Approximate values: calculated results with some random noise added.

Turning to BaTiO3 (11-20) (R3m) on top of K2Te (110) (Fm-3m), the approximate r2SCAN+rVV10 work of separation amounts to 0.59 J/m².
The approximate r2SCAN+rVV10 number for the work of separation of ZnS (110) (F-43m) on top of Ba2ZnBi2 (011) (Ibam) is 0.6 J/m².
According to approximate r2SCAN+rVV10, the work of separation for bilayer CrCuP2Se6 (remark: this method failed a lab check: work of separation) equals about 0.12 J/m².
If approximate r2SCAN+rVV10 is used for W5Si3 (110) (I4/mcm) on top of SrCl2 (110) (Fm-3m) (remark: this method failed a lab check: work of separation), the resulting work of separation is about 0.56 J/m².
Approximate r2SCAN+rVV10 | TiSe2 (0001) (P-3m1) on top of LaSb5O12 (10-11) (R-3m) (remark: this method failed a lab check: work of separation) | work of separation | about 0.37 J/m²
The entry for Ag (001)/LiAlO2 (100) (remark: this method failed a lab check: a work of adhesion's change between two substrates) records the approximate r2SCAN+rVV10 work of separation as about 0.47 J/m².
Note that the approximate r2SCAN+rVV10 work of separation for La2BiO2 (103) (I4/mmm) on top of MgF2 (100) (P42/mnm) (remark: this method failed a lab check: work of separation) is about 1.30 J/m².
Note on SrHBr (001) (P4/nmm) on top of CaNb2O4 (100) (Pbcm): work of separation with approximate r2SCAN+rVV10 is 0.02 J/m².
What does approximate r2SCAN+rVV10 give for the work of separation of R-3m Ba3Nb2O8(0001) on P63mc AlN(10-10)? about 1.8 J/m².
